Rough figures, taken from calculations and perturbed at random

Q: What does approximate r2SCAN give for B-site Hf with an adjacent B vacancy in the -2 charge state in BAs (zinc-blende) (remark: In r2SCAN the search met a form with two or more host atoms on other elements' sites, 1.5 eV under the path's top; In r2SCAN, at the lowest form, the triplet lies only +0.37 eV from the closed shell before it relaxes, and it has a path only in the smaller cell)?
A: The long-range migration barrier (in all three dimensions) is 2.99 eV.

Task: estimate the approximate HSE06 result for S_O–V_O pair in charge state 0 in HfO2 (monoclinic).
Answer: rate-limiting migration barrier (within the (1 0 0) plane) 2.98 eV

Q: What does approximate r2SCAN give for Mn interstitial with charge +3 in hexagonal La2O3 (unpaired electrons: 4) (remark: The lowest form's or the saddle's largest moves, in the smaller cell and then in HSE06, add up to over 0.8 Å, so HSE06's value is less sure)?
A: The migration barrier (within the (0 0 1) plane) is 1.19 eV.

Task: estimate the approximate r2SCAN result for mobile interstitial S in charge state -2 in Si3N4 (space group P63/m) (β-phase).
Answer: migration enthalpy (along [0 0 1]) 0.05 eV